PdMgYK3Br12 (#2) was studied in ML-r²SCAN+rVV10, where its atomic volume equals 31.2 A^3/atom.
Within ML-HSE06 hybrid DFT, GaNiO3 (#4) is found to have an atomic volume of 9.37 A^3/atom.
Within ML-r2SCAN meta-GGA, In2BaGe (#63) is found to have an atomic volume of 30.0 A^3/atom.
Within ML-r2SCAN meta-GGA, Ni12Ca2P7 (#42) is found to have an atomic volume of 12.4 A^3/atom.